Formula, Functional, Remark, Result
"PbHfO3/SrZrxHf1−xO3 (x = 0.75) heterostructure, coherently strained to (001)-oriented LaAlO3", an ML model of a dielectric-dependent hybrid + SOC, this method failed a lab check, CBO (SrZr0.75Hf0.25O3 − PbHfO3) 1.45 eV
"Sr0.5Ca0.5Zr0.25Ti0.75O3/NaTaxSb1−xO3 (x = 0.25) heterostructure, coherently strained to (001)-oriented SrTiO3", an ML model of a dielectric-dependent hybrid + SOC, this method failed a lab check, CBO (NaTa0.25Sb0.75O3 − Sr0.5Ca0.5Zr0.25Ti0.75O3) -0.33 eV